Properties predicted by machine learning for real and hypothetical materials (not first-principles results)

When C at the O position in SiO<sub>2</sub> in C222<sub>1</sub> (in the growth limit that most favours this defect) is calculated with ML-r²SCAN with HSE06 band edges (remark: further charges may be stable), the formation energy with the Fermi level at midgap is 4.24 eV.
We ran ML-r²SCAN with HSE06 band edges on interstitial H in LiCuCO3 in P21/c (in the growth that favours it most) (remark: further charges may be stable) and found that its formation energy with the Fermi level at midgap is 1.33 eV.